a-Ga–Ge–Sb–Se (11 at.% Ga, 14 at.% Ge, 7 at.% Sb and 68 at.% Se)
functional: ML-HSE06
remark: a learned potential made the glass
estimated energy gap excluding band tails: 2.16 eV

amorphous Si59Ti26La15 oxide
functional: ML-r2SCAN
remark: a learned potential made the glass
estimated Eg (with band tails): 3.34 eV